Estimates, from a fitted model

Each compound, then its ML-estimated Debye temperature θ_D [K]
AlAs3Bi2 190
Cs0.87Rb1.13 47
Ag2Sb5S 150
S0.06Hf0.94 220
Cu7Mo6 410
SrAlNi4 350
YSnRh2 300
Co0.57Ru1.43TaGa 370